Estimated by a model fitted to DFT

| Formula | Functional | Remark | Result |
|---|---|---|---|
| P-3m1 Ag2F(10-10) on Pnma Nb2C(100) | ML-predicted r2SCAN+rVV10 | - | ideal work of separation (W_sep) 3.27 J/m² |
| Ti (0001)–ZrN (110) interface | ML-predicted r2SCAN+rVV10 | this method has passed no lab check, and failed one on pairs that react | separation work 4.24 J/m² |
| L21 Co2FeAl (111)/cubic Rb2PtCl6 (111) | ML-predicted r2SCAN+rVV10 | this method failed a lab check: work of separation | ideal work of separation (W_sep) 1.21 J/m² |
| orthorhombic CaTi2O4 (010)/cubic SrMg (100) | ML-predicted r2SCAN+rVV10 | - | ideal work of separation (W_sep) 1.8 J/m² |
| orthorhombic NiSi (111)/half-Heusler TaRuSb (100) | ML-predicted r2SCAN+rVV10 | this method failed a lab check: work of separation | ideal work of separation (W_sep) 3.09 J/m² |
| Al(001) on Ga-ended Ti2GaC(0001) (211 MAX structure) | ML-predicted r2SCAN+rVV10 | this method has passed no lab check, and failed one on pairs that react | separation work 2.2 J/m² |
| cubic Nb3Al2C (110)/cubic ZrIr3 (110) | ML-predicted r2SCAN+rVV10 | - | ideal work of separation (W_sep) 5.18 J/m² |
| cubic TlBr (110)/SiO2 (110) (I-42d) | ML-predicted r2SCAN+rVV10 | - | ideal work of separation (W_sep) 1 J/m² |
| hexagonal MoN (10-10)/tetragonal FePt (100) | ML-predicted r2SCAN+rVV10 | - | ideal work of separation (W_sep) 3.96 J/m² |
| cubic KMnF3 (111)/trigonal CaMg2As2 (0001) | ML-predicted r2SCAN+rVV10 | - | ideal work of separation (W_sep) 0.97 J/m² |
| cubic NiAl (110)/tetragonal BiOI (001) | ML-predicted r2SCAN+rVV10 | this method failed a lab check: work of separation | ideal work of separation (W_sep) 0.26 J/m² |
| monoclinic NbSb2 (001)/cubic RbCaF3 (110) | ML-predicted r2SCAN+rVV10 | this method failed a lab check: work of separation | ideal work of separation (W_sep) 1.02 J/m² |